Neural-network predictions for real and hypothetical materials.

[ML-r2SCAN with hybrid band edges] single-layer MoSe₂ with an a-Mg₀.₆Pr₀.₄O₁.₂ overlayer (remark: a learned potential made the glass; this method failed a lab check; 4f levels left out): conduction band offset (CBO, Mg₀.₆Pr₀.₄O₁.₂ minus MoSe₂) = 3.01 eV
[ML-HSE06, on the structure from r2SCAN] monoclinic In₂Si₃NiMo₆O₂₈ (C2, No. 5): high-frequency dielectric constant = 3.30
[ML-HSE06] orthorhombic Lu₂WO₆ (P2₁2₁2₁, No. 19), As_O defect (remark: further charges may be stable): acceptor ionization energy (−/0) = 3.33 eV
[ML-r2SCAN+rVV10] C2H4N5KO6 (C2/c): E_f = -0.43 eV/atom
[ML-r2SCAN] rhombohedral In₇TiO₁₂ (R3̄, No. 148): room-temperature resistivity = 22.0 uOhm cm
[ML-r2SCAN+rVV10] orthorhombic KSn₂I₄Br (Cmcm, No. 63): CBM effective mass = 0.33 mₑ
[ML-r2SCAN+U] monoclinic LuTiO₃ (Cc, No. 9): effective mass of a hole (m*h) = 12.8 mₑ
[ML-HSE06+SOC] InGaAs (31.25% In)/In₀.₂₅Al₀.₆₈₇₅Ga₀.₀₆₂₅As (substrate: GaAs₀.₅Sb₀.₅(001)) (remark: this method failed a lab check): valence band discontinuity ΔEv (positive if higher in In₀.₃₁₂₅Ga₀.₆₈₇₅As) = 0.36 eV
[ML-r2SCAN with hybrid band edges] single-layer WSe₂ with an a-Sr₀.₆La₀.₄O₁.₂ overlayer (remark: a learned potential made the glass; this method failed a lab check): conduction band offset (CBO, Sr₀.₆La₀.₄O₁.₂ minus WSe₂) = 2.74 eV
[ML-r2SCAN] Ta4V3Ru2 (P-1): plasma frequency ωp = 3.95 eV
[ML-r2SCAN+rVV10] amorphous Hf96Y4 oxide (remark: a learned potential made the glass): formation energy = -3.74 eV/atom
[ML-r2SCAN+rVV10] Rh(111)/Si-terminated 312 MAX-structured Ti₃SiC₂(0001) interface (remark: this method failed a lab check): separation work = 4.99 J/m2
[ML-r2SCAN] orthorhombic Ti₆Co₅Cu (Immm, No. 71): E_f = -0.33 eV/atom
[ML-r2SCAN with HSE06's shift] glassy Hf₀.₆₆Si₀.₂₄Zr₀.₁Ox (remark: a learned potential made the glass; this method failed a lab check): predicted Tauc gap energy ET = 5.57 eV
[ML-r2SCAN+rVV10 with HSE06 band edges] Pd(001)/zircon-structured YPO₄(100) interface: barrier height ΦBn = 4.22 eV
[ML-r2SCAN+rVV10 with HSE06 band edges] tetragonal BaCu₂O₂(001)/orthorhombic CaTiO₃(100) heterointerface: valence band discontinuity ΔEv (positive if higher in BaCu₂O₂) = 1.98 eV
[ML-r2SCAN+U] BaLaRuMoO6 (P21/m): predicted Eg = 0.41 eV
[ML-r2SCAN+rVV10] R3m GeTe(11-20) on P-43m Cu3TaS4(100) (remark: this method failed a lab check): ideal work of separation (W_sep) = 0.60 J/m2
[ML-r2SCAN] triclinic Gd₃AuO₆ (P1̄, No. 2) (remark: without LO-TO splitting): maximum zone-center phonon frequency (no LO-TO splitting) = 639 cm-1
[ML-r2SCAN+rVV10] Sn(100) on TaB(111) (CrB structure) (remark: this method failed a lab check): separation work = 2.26 J/m2
[an ML model of the study of adsorption in HSE06+D4 (starting from r2SCAN's structures)] SrPo (F-43m), (100) surface: adsorption energy ΔE_S calculated with HSE06+D4 = 0.01 eV
[ML-r2SCAN+rVV10] tetragonal C₂H₁₀Br₂N₂Pt (P4/mnc, No. 128): CBM effective mass = 0.83 mₑ
[ML-HSE06+SOC] SiGe (90.625% Ge)/SiGe (56.25% Ge) (substrate: Si₀.₅Ge₀.₅(001)) (remark: this method failed a lab check): conduction band discontinuity ΔEc (positive if higher in Si₀.₄₃₇₅Ge₀.₅₆₂₅) = -0.16 eV
[ML-r2SCAN] hexagonal Cs₂PdS (P6₃/mmc, No. 194) (remark: without LO-TO splitting): maximum zone-center phonon frequency (no LO-TO splitting) = 275 cm-1